Surrogate-model predictions

## I41md TaP(103) on I4/mmm In(001)
ML-r2SCAN+rVV10 results
work of separation: 1.3 J m-2

## LiZnP(110)/PbS(100) interface
ML-r2SCAN+rVV10 results
work of separation: 0.49 J m-2